1. B₄Al₂S₉ (No. 165): ML-r²SCAN+rVV10 mean lattice thermal conductivity with one isotope of each element at 300 K by the Boltzmann equation in r2SCAN 8.7 W/(m K)
2. Cu₂Si₂Ge₄As₂Se₇ (No. 38), at 300 K: ML-r2SCAN isotopically pure lattice thermal conductivity 2.90 W/(m K)
3. Na4MoSe5 (I4), at 300 K: ML-r²SCAN+rVV10 isotopically pure lattice thermal conductivity 0.97 W/(m K)
4. ThTi₂O₆ (No. 15), at 300 K: ML-r2SCAN isotopically pure lattice thermal conductivity 4.3 W/(m K)
5. Cs6AlP3 (P21/m), at 300 K: ML-r²SCAN+rVV10 isotopically pure lattice thermal conductivity 0.47 W/(m K)
6. Zn₂GeS₂ (No. 44), at 300 K: ML-r2SCAN isotopically pure lattice thermal conductivity 16.1 W/(m K)
7. NbBr₄ (No. 12): ML-r²SCAN+rVV10 mean lattice thermal conductivity with one isotope of each element at 300 K by the Boltzmann equation in r2SCAN 1.86 W/(m K)
8. K₄HgGa₁₂Sb₆P₄ (No. 217), temperature: 300: ML-r2SCAN mean lattice thermal conductivity with one isotope of each element at 300 K by the Boltzmann equation in r2SCAN 2.80 W/(m K)
9. BaMg₄O₅ (No. 12), at 300 K: ML-r2SCAN isotopically pure lattice thermal conductivity 3.9 W/(m K)
10. Be₂Zn₂CdB₆S₆ (No. 1): ML-r²SCAN+rVV10 mean lattice thermal conductivity with one isotope of each element at 300 K by the Boltzmann equation in r2SCAN 11.2 W/(m K)
11. NbGa₂SnAsO₉ (No. 19): ML-r2SCAN mean lattice thermal conductivity with one isotope of each element at 300 K by the Boltzmann equation in r2SCAN 1.72 W/(m K)
12. ordered LiMg₀.₅Zn₀.₅RhF₆ (No. 102), at 300 K: ML-r2SCAN isotopically pure lattice thermal conductivity 4.4 W/(m K)